Estimates from a network trained on simulations for materials that may not exist:

Formula	Symmetry	System	Theory	Remark	Result
silver(111)/molybdenum disilicide (101) (molybdenum disilicide structure)	-	-	ML-r2SCAN+rVV10	this method failed a lab check	work of separation 2.39 J/m²
β-Al1.25In0.5Ga0.25O3/β-AlIn0.25Ga0.75O3 on β-Ga2O3(001)	-	-	an ML model of a dielectric-dependent hybrid + spin-orbit coupling	this method failed a lab check	hole barrier from the first layer into the second 0.03 eV
LiInGeTe2Se2	C2	(100) surface	ML-r2SCAN+rVV10	-	ionization energy 5.64 eV
Fm-3m Rh(110) on F-43m GaAs(110)	-	-	ML-r2SCAN+rVV10 with HSE06 band edges	this method failed a lab check	electron barrier 0.73 eV
amorphous Cu81Sr13Si6 oxynitride with 20% N	-	-	ML-r2SCAN with HSE06's shift	a learned potential made the glass; this method failed a lab check	estimated Tauc gap 3.00 eV
a-Ga10Si3As21S66	-	-	an ML model of a learned potential	-	density 2.78 g/cm³
As2 O10 Sc2 Sn1	P2_1/c, #14	-	ML-r2SCAN, quasi-harmonic to first order	-	mean linear thermal expansion at 300 K by r2SCAN 4.0 10⁻⁶/K
VRh in contact with zinc telluride (110)	-	-	ML-r2SCAN	-	interface energy 0.85 J/m²
Ru-Rh-Sn compound RuRhSn4	I4/mcm, #140	(114) face	ML-r2SCAN	-	surface energy 0.92 J/m2
monolayer GeS on Pt(110)	-	-	ML-r2SCAN+rVV10	-	unrelaxed work of separation 3.66 J/m²
TaTiNb2Fe2	P-6m2	-	ML-r2SCAN	-	plasma frequency 3.12 eV
orthorhombic barium titanate (100) with a copper gallium sulfide (110) overlayer	-	-	ML-r2SCAN+rVV10 with HSE06 band edges	-	valence offset (film less substrate) 2.15 eV
In1 Sb1 Se1	Pm, #6	-	ML-r2SCAN and r2SCAN+rVV10	-	electronic permittivity 8.1
nickel disilicide (111)/single-layer zirconium trisulfide	-	-	ML-r2SCAN+rVV10 with HSE06 band edges	this method failed a lab check	electron barrier 0.12 eV
GaAsSb (68.75% Sb)–AlGaAs (81.25% Al) heterointerface, (001) orientation, at the in-plane lattice constant of GaAs	-	-	ML-HSE06 + spin-orbit coupling	this method failed a lab check	hole barrier from the first layer into the second 1.36 eV
I-42m Cu2HgSiTe4(110) on P-4m2 AlInAs2(001) [zincblende (100)]	-	-	ML-r2SCAN+rVV10 with HSE06 band edges	-	valence offset (film less substrate) 0.02 eV
a-Si26N19O5H50 (ρ = 2.318 g/cm³)	-	-	ML-r2SCAN	a learned potential made the glass	static dielectric constant 6.30
zinc nickel oxide Zn2Ni3O8	C2/m, #12	Mn on the Ni site (Mn(Ni))	an ML model of the study of a defect (r2SCAN, against HSE06's band edges)	further charges may be stable	defect's formation energy in mid-gap, under the growth that favours it -0.13 eV
Ta-W compound Ta3W	P4/mmm, #123	-	ML-r2SCAN	without LO-TO splitting	highest zone-center phonon frequency 182 cm-1
a-Ge20As10Te58S12	-	-	ML-r2SCAN+rVV10	a learned potential made the glass	density 5.03 g/cm³
titanium aluminide (101)/Co-terminated cobalt monosilicide (111) (FeSi structure)	-	-	ML-r2SCAN+rVV10	this method failed a lab check	work of separation 3.70 J/m²
titanium dioxide (110) (P4_2/mnm) with a copper gallium diselenide (101) overlayer	-	-	ML-r2SCAN+rVV10 with HSE06 band edges	-	valence offset (film less substrate) 2.55 eV
La2 O6 S1	C2/c, #15	Nd on the La site (Nd(La)), in the growth limit that most favours this defect	ML-r2SCAN with HSE06 band edges	further charges may be stable	formation energy with Fermi level in mid gap 0.12 eV
amorphous calcium oxide/InGaAs2 heterojunction	-	-	ML-r2SCAN with hybrid band edges	a learned potential made the glass; this method failed a lab check	electron barrier 2.14 eV
Zn2IrGa3	P63/mmc	-	ML-r2SCAN	-	plasma frequency 5.42 eV
RuW on amorphous HfSiO4	-	-	ML-r2SCAN	a learned potential made the glass; this method failed a lab check	effective work function 4.38 eV
O16 Se1 Sr10 Zn3	Cmcm, #63	-	ML-r2SCAN	-	formation energy -2.44 eV/atom
Mn3H24C21N2O24	P-4, #81	-	ML-r2SCAN+rVV10	-	shear modulus 11.7 GPa
barium gallium titanium oxide Ba8Ga7TiO24	P-1, #2	-	ML-HSE06	-	formation energy -2.20 eV/atom
BaWO4-II(010) slab	-	-	ML-r2SCAN	-	ionization energy 6.63 eV
a-(Al2O3)0.587(ZrO2)0.286(SiO2)0.127	-	-	ML-r2SCAN with HSE06's shift	a learned potential made the glass; this method failed a lab check	estimated Tauc gap 5.63 eV
copper platinum hydride Cu2PtH9	P4/mmm, #123	-	ML-r2SCAN	-	estimated band gap 0.00 eV